# ML estimates for known or invented materials (not simulated directly)

Crystal & Symmetry & Functional & Young's modulus [GPa] \\
\hline
intermetallic Li$_{4}$In$_{4}$Sn & No. 139 & ML-r²SCAN+rVV10 & 45.6 \\